Approximate values from a learned model (not calculations).

Task: estimate the ML-r2SCAN+rVV10 result for AcTe<sub>2</sub>Tl (space group Fm-3m, no. 225).
Answer: G-modulus 17.9 GPa